crystalline YZrN₂/amorphous SiO₂ stack by ML-r2SCAN (remark: a learned potential made the glass; this method failed a lab check) -> effective work function 3.05 eV
crystalline Hf₃ZrN₄/amorphous SiO₂ stack by ML-r2SCAN (remark: a learned potential made the glass; this method failed a lab check) -> effective work function 4.66 eV
crystalline AlOs/amorphous ZrO₂ stack by ML-r2SCAN (remark: a learned potential made the glass; this method failed a lab check) -> effective work function 4.02 eV
crystalline Zr₃Ir/amorphous Al₂O₃ stack by ML-r2SCAN (remark: a learned potential made the glass; this method failed a lab check) -> effective work function 3.67 eV
Nb3Si on amorphous HfSiO4 by ML-r2SCAN (remark: a learned potential made the glass; this method failed a lab check) -> effective work function 4.11 eV
HfY/amorphous HfSiO₄ stack by ML-r2SCAN (remark: a learned potential made the glass; this method failed a lab check) -> effective work function 3.71 eV
Y₃Co/amorphous SiO₂ stack by ML-r2SCAN (remark: a learned potential made the glass; this method failed a lab check) -> effective work function 3.15 eV
crystalline HfLu/amorphous HfO₂ stack by ML-r2SCAN (remark: a learned potential made the glass; this method failed a lab check) -> effective work function 3.41 eV
crystalline NbN/amorphous HfSiO₄ stack by ML-r2SCAN (remark: a learned potential made the glass; this method failed a lab check) -> effective work function 3.91 eV
Ba₃Mn/amorphous Al₂O₃ stack by ML-r2SCAN (remark: a learned potential made the glass; this method failed a lab check) -> effective work function 3.27 eV
crystalline Hf3MoC4 on amorphous HfO2 with 2 O/nm² between them by ML-r2SCAN (remark: a learned potential made the glass; this method failed a lab check) -> effective work function 4.80 eV
crystalline Hf3Mo on amorphous Al2O3 by ML-r2SCAN (remark: a learned potential made the glass; this method failed a lab check) -> effective work function 3.63 eV
HfTi on amorphous HfSiO4 by ML-r2SCAN (remark: a learned potential made the glass; this method failed a lab check) -> effective work function 3.94 eV
Hf₃Sc/amorphous HfO₂ stack, interfacial oxygen 7 nm⁻² by ML-r2SCAN (remark: a learned potential made the glass; this method failed a lab check) -> effective work function 3.42 eV
crystalline TaZrC₂/amorphous HfO₂ stack, interfacial oxygen 2 nm⁻² by ML-r2SCAN (remark: a learned potential made the glass; this method failed a lab check) -> effective work function 5.04 eV
CdW/amorphous HfO₂ stack by ML-r2SCAN (remark: a learned potential made the glass; this method failed a lab check) -> effective work function 3.81 eV
LuMg/amorphous ZrO₂ stack, interfacial oxygen 2 nm⁻² by ML-r2SCAN (remark: a learned potential made the glass; this method failed a lab check) -> effective work function 3.47 eV
Si₃Mo/amorphous HfO₂ stack by ML-r2SCAN (remark: a learned potential made the glass; this method failed a lab check) -> effective work function 3.83 eV
W₃Zr/amorphous HfO₂ stack by ML-r2SCAN (remark: a learned potential made the glass; this method failed a lab check) -> effective work function 3.65 eV
crystalline Ta₃Pt/amorphous ZrO₂ stack, interfacial oxygen 4.5 nm⁻² by ML-r2SCAN (remark: a learned potential made the glass; this method failed a lab check) -> effective work function 3.92 eV
RhPt on amorphous ZrO2 by ML-r2SCAN (remark: a learned potential made the glass; this method failed a lab check) -> effective work function 4.97 eV
largely disordered Zr₃Cr/amorphous Al₂O₃ stack, interfacial oxygen 4.5 nm⁻² by ML-r2SCAN (remark: a learned potential made the glass; this method failed a lab check) -> effective work function 3.56 eV
largely disordered Au₃Re/amorphous HfO₂ stack by ML-r2SCAN (remark: a learned potential made the glass; this method failed a lab check) -> effective work function 4.76 eV
Sb₃Si/amorphous HfSiO₄ stack by ML-r2SCAN (remark: a learned potential made the glass; this method failed a lab check) -> effective work function 4.55 eV
Y₃Cr/amorphous ZrO₂ stack by ML-r2SCAN (remark: a learned potential made the glass; this method failed a lab check) -> effective work function 3.58 eV
NbNi on amorphous ZrO2 by ML-r2SCAN (remark: a learned potential made the glass; this method failed a lab check) -> effective work function 4.00 eV
NiSi/amorphous HfO₂ stack by ML-r2SCAN (remark: a learned potential made the glass; this method failed a lab check) -> effective work function 4.03 eV
crystalline NbZr/amorphous ZrO₂ stack by ML-r2SCAN (remark: a learned potential made the glass; this method failed a lab check) -> effective work function 3.65 eV
AgFe on amorphous ZrO2 by ML-r2SCAN (remark: a learned potential made the glass; this method failed a lab check) -> effective work function 4.02 eV
crystalline OsW/amorphous HfO₂ stack by ML-r2SCAN (remark: a learned potential made the glass; this method failed a lab check) -> effective work function 4.30 eV
MnTi/amorphous SiO₂ stack by ML-r2SCAN (remark: a learned potential made the glass; this method failed a lab check) -> effective work function 3.71 eV
Mg₃Hf/amorphous HfO₂ stack by ML-r2SCAN (remark: a learned potential made the glass; this method failed a lab check) -> effective work function 3.28 eV